Estimates for ideal, clean interfaces

| Formula | Theory | Remark | Result |
|---|---|---|---|
| Li(110) on a CaF<sub>2</sub>(110) (fluorite structure) substrate | ML-predicted r²SCAN+rVV10 | this method failed a lab check: a work of adhesion's change between two substrates | interfacial cleavage energy 0.78 J/m² |
| ZnSe(110) [F-43m] deposited on La<sub>2</sub>O<sub>3</sub>(110) [Ia-3] | ML-predicted r²SCAN+rVV10 | - | work of separation (WoS) 1.19 J/m² |
| CuAu(101) on a NiGe(011) (MnP structure) substrate | ML-predicted r²SCAN+rVV10 | this method has passed no lab check, and failed one on pairs that react | interfacial cleavage energy 2.05 J/m² |
| Fm-3m LiBr(100) on Fm-3m RbBr(100) | ML-predicted r²SCAN+rVV10 | - | work of separation (WoS) 0.2 J/m² |
| P-62m CaP(10-10) on P21/m HfSe3(101) | ML-predicted r²SCAN+rVV10 | - | work of separation (WoS) 1.17 J/m² |
| Pm-3m HoHg(111) on I4/mmm MoSi2(001) | ML-predicted r²SCAN+rVV10 | - | work of separation (WoS) 2.86 J/m² |
| TiH<sub>2</sub>(101) [I4/mmm] deposited on KInTe<sub>2</sub>(110) [I4/mcm] | ML-predicted r²SCAN+rVV10 | this method failed a lab check: work of separation | work of separation (WoS) 0.86 J/m² |
| Ccce AuSn4(001) on C2/m NbAs2(20-1) | ML-predicted r²SCAN+rVV10 | - | work of separation (WoS) 1.26 J/m² |
| R-3m B6P(10-11) on I-42d CdSnAs2(110) | ML-predicted r²SCAN+rVV10 | - | work of separation (WoS) 2.47 J/m² |
| Cu<sub>3</sub>Al(100) [Pmmn] deposited on HgCdTe<sub>2</sub>(100) [P-4m2] [zincblende (110)] | ML-predicted r²SCAN+rVV10 | this method failed a lab check: work of separation | work of separation (WoS) 1.13 J/m² |
| Cmcm TiSi2(021) on Cmce BaB2Se6(001) | ML-predicted r²SCAN+rVV10 | this method failed a lab check: work of separation | work of separation (WoS) 0.51 J/m² |
| Li(110) on a ScPO<sub>4</sub>(100) (zircon structure) substrate | ML-predicted r²SCAN+rVV10 | this method failed a lab check: a work of adhesion's change between two substrates | interfacial cleavage energy 1.09 J/m² |